Estimates for ideal, clean interfaces

| Compound | Theory | Remark | Interfacial work of separation [J m-2] |
|---|---|---|---|
| Cmcm ZrSi2 (010) on R-3c Cr2O3 (01-12) | ML-predicted r²SCAN+rVV10 | this method failed a lab check: work of separation | 2.8 |
| C2/m NbAs2 (20-1) on R-3 Mo3Te4 (11-20) | ML-predicted r²SCAN+rVV10 | - | 0.62 |
| F-43m ZnSe (111)B on I41/a SrZnF4 (112) | ML-predicted r²SCAN+rVV10 | - | 0.69 |
| Fm-3m Rh(100) on P42/mnm Ti2N(111) | ML-predicted r²SCAN+rVV10 | - | 5.47 |
| Pm-3m ThTe (111) on Fm-3m Fe3Si (100) | ML-predicted r²SCAN+rVV10 | - | 2.76 |
| Pbcn Mo2C (010) on P4/nmm LaCuOS (101) | ML-predicted r²SCAN+rVV10 | this method failed a lab check: work of separation | 2.18 |
| rutile-type IrO2 (110) with a Sb (0001) overlayer | ML-predicted r²SCAN+rVV10 | this method has passed no lab check, and failed one on pairs that react | 1.23 |
| P4/nmm ZrS (001) on Fm-3m ScB12 (100) | ML-predicted r²SCAN+rVV10 | - | 2.03 |